Machine-learning estimates, not calculations

## monoclinic HfO2, single Ti atom replacing Hf and an extra K atom between lattice sites side by side
ML-HSE06 results
binding energy at E_F = the conduction band's bottom: 0.83 eV